Properties predicted by machine learning for known or invented materials (not first-principles results):

With ML-r2SCAN, we obtain for W solute in Pt at 600 K a free energy of segregation to grain boundaries of -0.03 eV.

With ML-r²SCAN+rVV10 with HSE06 band edges, we obtain for CuZn(110) on YF₃(111) (β-YF3 type) an electron barrier of 4.15 eV.

With ML-HSE06, we obtain for a Mg₂NiO₃(001) slab (Pmmn) (from the bulk band edges) an ionization energy of 5.60 eV.

With ML-r²SCAN+rVV10, we obtain for dilute-limit Se incorporation in elemental antimony (R3̄m) a heat of solution from its element of -0.07 eV.

With ML-r2SCAN, we obtain for 51.5Nb₂O₅–30.3SiO₂–18.2TeO₂ glass (mol%) (remark: a learned potential made the glass) a static dielectric constant of 17.3.

Calculations on an In₀.₁₈₇₅Ga₀.₈₁₂₅As₀.₃₇₅Sb₀.₆₂₅/In₀.₈₇₅Ga₀.₁₂₅As₀.₈₁₂₅Sb₀.₁₈₇₅ heterostructure, coherently strained to (001)-oriented AlSb with ML-HSE06+SOC (remark: this method failed a lab check) yield an electron barrier from the first layer into the second of -0.38 eV.

Calculations on F-43m GaSb(110) on Pc Ag2ZnSiS4(010) with ML-r²SCAN+rVV10 with HSE06 band edges yield a valence offset (film less substrate) of 1.77 eV.

Calculations on ZnTa3Rh4Te4 (P-43m) with ML-r²SCAN+rVV10 yield an energy of formation of -0.44 eV/atom.

Calculations on the Pd₅In₃–β-Ga₂O₃(001) interface with ML-r²SCAN with HSE06 band edges (remark: this method failed a lab check) yield an electron barrier of 1.11 eV.

Calculations on a Mo₂GaB₂(101) slab (P4₂/nnm) with ML-r2SCAN yield a work function of 4.58 eV.

Calculations on In0.5625Ga0.4375As/GaSb on GaSb(001) with ML-HSE06+SOC (remark: this method failed a lab check) yield a hole barrier from the first layer into the second of -0.40 eV.

Calculations on amorphous La71Ti20Y9 oxide with ML-r²SCAN+rVV10 (remark: a learned potential made the glass) yield a density of 5.80 g/cm³.

With ML-r2SCAN, we obtain for a La₂Ni₂Ge(201) slab (P4/mbm) an adsorption energy of C by r2SCAN of 2.29 eV.

With ML-r2SCAN, we obtain for LaGaAlN₃ (Cc) a hole mass of 1.53 m_e.

With ML-r2SCAN, we obtain for Mg₃Sc₃Co₅ (Immm) a bulk modulus of 77 GPa.

With ML-HSE06+SOC, we obtain for an Al₀.₅₆₂₅In₀.₄₃₇₅As/GaSb₀.₂₅As₀.₇₅ heterostructure, coherently strained to (001)-oriented GaAs (remark: this method failed a lab check) an electron barrier from the first layer into the second of -0.15 eV.

Calculations on a Ge₀.₈₁₂₅Si₀.₁₈₇₅/Ge₀.₇₈₁₂₅Si₀.₂₁₈₇₅ heterostructure, coherently strained to (001)-oriented Si with ML-HSE06+SOC (remark: this method failed a lab check) yield a hole barrier from the first layer into the second of 0.03 eV.

Calculations on germanium incorporated on the indium sublattice (GeIn) in ZrAuIn (F4̄3m) with ML-HSE06 (remark: further charges may be stable) yield a transition level above valence band (+1/0) of 0.60 eV.

Calculations on TaOP (P212121) with ML-HSE06 yield a static permittivity of 22.9.

Calculations on a tungsten-site vacancy (VW) in TaB₄W₃S₁₂ (Cmcm) with ML-r²SCAN+rVV10 with HSE06 band edges (remark: further charges may be stable) yield a transition level above valence band (0/-1) of 0.48 eV.

With ML-r²SCAN+U, we obtain for Sr3CaSb2O9 (C2/m) a hole mass of 3.22 m_e.

With ML-r2SCAN, we obtain for Na₃N₁₁ (Pbcn) a hole mass of 7.0 m_e.

Calculations on MoNi4 on Si(111) with ML-r2SCAN yield an interface energy of -0.95 J/m².

Calculations on SrYNi₂ (P4/mmm) with ML-r2SCAN yield a bulk modulus of 52 GPa.

With ML-r²SCAN+rVV10, we obtain for BL LuHTe (remark: this method failed a lab check) a work of separation of 0.373 J/m².

With ML-r²SCAN with HSE06 band edges, we obtain for a silicon-on-tin antisite (SiSn) in ZnSnSi₃O₉ (P6̄c2) (remark: further charges may be stable) a transition level above valence band (+1/0) of 0.98 eV.

Calculations on TiN(001) on K-ended KMgF3(001) (cubic perovskite structure) with ML-r²SCAN+rVV10 with HSE06 band edges yield an electron barrier of 3.04 eV.

With ML-HSE06, we obtain for RbGaTe₂ (C2/c) an estimated band gap of 2.07 eV.

With ML-r²SCAN+rVV10 with HSE06 band edges, we obtain for 1L MoSSe (Se side down)/Sb(0001) (remark: this method failed a lab check) an electron barrier of 0.51 eV.

Calculations on a TiVZn₄(212) slab (P4/mmm) with ML-RPBE yield an adsorption energy of H by RPBE of -0.54 eV.

Calculations on a Nb₄GeC₂(112̄0) slab (P6₃/mmc) with ML-r2SCAN yield a work function of 3.61 eV.

With ML-r²SCAN+rVV10, we obtain for a Hg₄InBr(001) slab (P1̄) a surface energy of 0.35 J/m2.